# Properties predicted by machine learning for materials that may not exist (not first-principles results)

Task: estimate the ML-r2SCAN result for RhCoScB2 [I-4m2].
Answer: K0 197 GPa